These calculated values have been blurred a little, so none is exact.

According to approximate HSE06, the binding energy (positive if they attract) (between neutral defects) for substitutional Al on the In site next to H in an interstitial position in cubic In2O3 equals 0.42 eV.
Note that the approximate r2SCAN segregation energy per defect for a (21-30) grain boundary in ruthenium doped interstitially with carbon at position 1 is about -1.16 eV.
Using approximate HSE06 + SOC, we find that the hole barrier from the first layer into the second for the Ge0.09375Si0.90625/Ge0.34375Si0.65625 heterojunction grown on Si(001) is about 0.0 eV.
The approximate HSE06 functional places the transition level below conduction band (0/-1) for substitutional B on the Si site next to substitutional O on the C site in 4H-SiC (remark: B_Si–O_C(-1) may not be converged; at or just beyond a band edge in HSE06) at about -0.37 eV.
